compound; space group; case; method; remark; result
intermetallic Rh2InGa; P4/mmm; -; ML-r2SCAN+rVV10; -; estimated band gap 0.00 eV
Cs2Se3(010) (Cmc2_1)/SiO2(001) (I-42d) heterointerface; -; -; ML-r2SCAN+rVV10 with HSE06 band edges; -; valence offset (film less substrate) 4.51 eV
calcium copper oxide (CaCuO2); C2/m; magnesium-on-copper substitution; ML-r2SCAN with HSE06 band edges; further charges may be stable; transition level above valence band (+1/0) 1.80 eV
YSb4Te2; R-3m; -; ML-r2SCAN meta-GGA; -; plasma frequency 2.66 eV
In0.25Al0.75As0.375P0.625/Al0.125Ga0.875As on In0.625Al0.0625Ga0.3125As0.625P0.375(001); -; -; ML-HSE06 with spin–orbit coupling; this method failed a lab check; electron barrier from the first layer into the second -0.18 eV
single-layer PtSe2 contacted by Al(111); -; -; ML-r2SCAN+rVV10; -; unrelaxed work of separation 0.68 J/m²
NaBr(110) (Fm-3m)/AgI(110) (F-43m) heterointerface; -; -; ML-r2SCAN+rVV10 with HSE06 band edges; -; valence offset (film less substrate) -1.65 eV
gallium nitride; P6_3mc; rhodium-on-gallium substitution; ML-HSE06 hybrid DFT; further charges may be stable; transition level above valence band (+1/0) 1.25 eV
SiGe(110) (F-43m) with a HfGe2(021) (Cmcm) overlayer; -; -; ML-r2SCAN+rVV10 with HSE06 band edges; this method failed a lab check; electron barrier 0.64 eV
In0.25Ga0.75As0.4375P0.5625–GaAs1−xPx (x = 0.9375) heterointerface, pseudomorphic on GaAs0.125P0.875(110); -; -; ML-HSE06 with spin–orbit coupling; this method failed a lab check; hole barrier from the first layer into the second 0.48 eV
molybdenum; -; dilute-limit Al incorporation; ML-r2SCAN meta-GGA; -; heat of solution from its element -0.65 eV
a-Mo13B44P43; -; -; ML-r2SCAN meta-GGA; a learned potential made the glass; density 4.66 g/cm³
amorphous SiO2/HfO2 with an oxide layer of 75% Te and 25% Tl; -; -; ML-r2SCAN meta-GGA; "a learned potential made the glass; this method failed a lab check; the HfO2 is largely crystalline"; threshold shift -0.972 V
lithium copper vanadium sulfide (Li2CuVS4); P-42m; neutral sulfur vacancy, S-rich; ML-r2SCAN meta-GGA; -; defect formation energy 3.24 eV
Ac3Zn21Ga7PN26; P-4m2; -; ML-r2SCAN, quasi-harmonic to first order; -; mean linear thermal expansion at 300 K by r2SCAN 7.8 10⁻⁶/K
Ti3Au on InGaAs2(110); -; -; ML-r2SCAN meta-GGA; -; interface energy 0.06 J/m²
Ba0.5Sr0.5Zr0.5Ti0.5O3–NaTaxSb1−xO3 (x = 0.5) heterointerface, pseudomorphic on Ba0.5Pb0.5TiO3(001); -; -; an ML model of a dielectric-dependent hybrid with spin–orbit coupling; this method failed a lab check; electron barrier from the first layer into the second 0.16 eV
Sn15GeS32(01-18); R-3m; from the bulk band edges; ML-HSE06 hybrid DFT; -; ionization energy 6.92 eV
MgAlCrO4 spinel(010); Imma; -; ML-r2SCAN+U; -; ionization energy 5.29 eV
NaLu6AlZn3Cr2O20; C2/c; -; ML-r2SCAN meta-GGA; without LO-TO splitting; top optical phonon 813 cm-1
BaZn(TeO3)Cl2; Pnma; -; ML-r2SCAN meta-GGA; -; electronic permittivity 3.31
Ca3ZnN; Pm-3m; N migration by the interstitial mechanism, path: the easiest; ML-HSE06 on a learned potential's paths; -; migration barrier 0.92 eV
single-layer SnSe2 contacted by HfN(100); -; -; ML-r2SCAN+rVV10; -; unrelaxed work of separation 2.98 J/m²
amorphous Al77B18Si5 oxynitride with 6% N; -; -; ML-r2SCAN+rVV10; a learned potential made the glass; Young's modulus 142 GPa